At the ML-DFT-r2SCAN level, BaRhPdSn2 in P4/nmm shows a reflectance at the local minimum of the reflection spectrum of 37.4 %.

At the ML-DFT-r2SCAN level, Mn2AuC in R-3m shows a reflectance at the local minimum of the reflection spectrum of 43.3 %.

At the ML-r2SCAN+rVV10 level, (O2)CuF5 in Immm shows a reflectance at the local minimum of the reflection spectrum of 12.9 %.

At the ML-DFT-r2SCAN level, CrNAl in I4mm shows a reflectance at the local minimum of the reflection spectrum of 39.8 %.

At the ML-DFT-r2SCAN level, MgNbPd6 in Fm-3m shows a reflectance at the local minimum of the reflection spectrum of 58.9 %.

At the ML-DFT-r2SCAN level, LaMg2Ag2In2 in R-3m shows a reflectance at the local minimum of the reflection spectrum of 44.5 %.

At the ML-DFT-r2SCAN level, La5FeAu2 in Pbam shows a reflectance at the local minimum of the reflection spectrum of 51.3 %.

At the ML-DFT-r2SCAN level, LiTbPd6O8 in Cmcm shows a reflectance at the local minimum of the reflection spectrum of 32.0 %.

According to ML-DFT-r2SCAN, Hf4Mg8Zn3Co5Pd10 in I212121 has a reflectance at the local minimum of the reflection spectrum of 49.9 %.

At the ML-r2SCAN+rVV10 level, Y6AsTe3Se2 in C2/m shows a reflectance at the local minimum of the reflection spectrum of 18.2 %.

At the ML-DFT-r2SCAN level, Ca5Rh2Ag in I4/mcm shows a reflectance at the local minimum of the reflection spectrum of 50.7 %.

At the ML-DFT-r2SCAN level, LaRhZrP in P4/nmm shows a reflectance at the local minimum of the reflection spectrum of 39.6 %.